Estimated by a model fitted to DFT

Fd-3m YPt2(110) on P63/mcm Hf5Si3(10-10) by ML-r²SCAN+rVV10 => ideal work of separation (W_sep) 4.77 J m-2
trigonal Ti6O (0001) on a tetragonal Hf3Te2 (001) substrate by ML-r²SCAN+rVV10 => ideal work of separation (W_sep) 2.16 J m-2
bcc Nb (110) on a monoclinic YTaO4 (001) substrate by ML-r²SCAN+rVV10 (remark: this method failed a lab check: work of separation) => ideal work of separation (W_sep) 1.99 J m-2
F-43m NiMnSb(110) on Cmcm HfGe2(021) by ML-r²SCAN+rVV10 => ideal work of separation (W_sep) 2.05 J m-2
orthorhombic PbCl2 (100) on a cubic MgSe2 (100) substrate by ML-r²SCAN+rVV10 => ideal work of separation (W_sep) 0.46 J m-2
hexagonal YGa2 (11-20) on an orthorhombic PtSi (101) substrate by ML-r²SCAN+rVV10 => ideal work of separation (W_sep) 2.73 J m-2
Fm-3m KF(100) on Pnma SrV2O6(001) by ML-r²SCAN+rVV10 => ideal work of separation (W_sep) 0.34 J m-2
Zr (0001) bonded to rutile-structured ZnF2 (110) by ML-r²SCAN+rVV10 (remark: this method failed a lab check: a work of adhesion's change between two substrates) => separation work 1.8 J m-2
tetragonal Mn2Au (001) on a hexagonal Dy (10-11) substrate by ML-r²SCAN+rVV10 => ideal work of separation (W_sep) 2.96 J m-2
Pm-3m CoGa(110) on Immm RbO(011) by ML-r²SCAN+rVV10 (remark: this method failed a lab check: work of separation) => ideal work of separation (W_sep) 0.53 J m-2
P63/mmc Tc(10-10) on I41/a BaWO4(001) by ML-r²SCAN+rVV10 (remark: this method failed a lab check: work of separation) => ideal work of separation (W_sep) 1.08 J m-2
orthorhombic Ca2SiO4 (010) on a rhombohedral LiCoO2 (0001) substrate by ML-r²SCAN+rVV10 => ideal work of separation (W_sep) 1.63 J m-2
R-3c Ti2O3(11-20) on Cmm2 V2MoO8(010) by ML-r²SCAN+rVV10 (remark: this method failed a lab check: work of separation) => ideal work of separation (W_sep) 2.63 J m-2
Pm-3m FeNi3(111) on Ibam SiSe2(010) by ML-r²SCAN+rVV10 (remark: this method failed a lab check: work of separation) => ideal work of separation (W_sep) 1.85 J m-2
β-Mg2V2O7 (001) on a cubic Na2S (111) substrate by ML-r²SCAN+rVV10 => ideal work of separation (W_sep) 0.5 J m-2
Pnma Ru4Si3(001) on Pnma LaBO3(100) by ML-r²SCAN+rVV10 (remark: this method failed a lab check: work of separation) => ideal work of separation (W_sep) 1.31 J m-2
P63/mcm Hf5Si3(10-10) on Fm-3m LaH2(110) by ML-r²SCAN+rVV10 => ideal work of separation (W_sep) 1.94 J m-2
Pmmn Ag3Sn(001) on Fm-3m Pb(100) by ML-r²SCAN+rVV10 => ideal work of separation (W_sep) 1.12 J m-2
Al (001) bonded to pseudobrookite-structured Ta3N5 (110) by ML-r²SCAN+rVV10 (remark: this method failed its lab check) => separation work 1.38 J m-2
hexagonal MoC (10-11) on a rhombohedral Zr3O (0001) substrate by ML-r²SCAN+rVV10 => ideal work of separation (W_sep) 4.58 J m-2
tetragonal Cu2CdSiTe4 (001) on a cubic CsBr (110) substrate by ML-r²SCAN+rVV10 => ideal work of separation (W_sep) 0.35 J m-2
P-43m Cu3VS4(100) on Pnma Ba3GeO(010) by ML-r²SCAN+rVV10 => ideal work of separation (W_sep) 1.48 J m-2
cubic Rb3AuO (100) on an orthorhombic MoO3 (100) substrate by ML-r²SCAN+rVV10 => ideal work of separation (W_sep) 0.97 J m-2
trigonal PtSe2 (0001) on a β′-TaRu (101) substrate by ML-r²SCAN+rVV10 => ideal work of separation (W_sep) 2.05 J m-2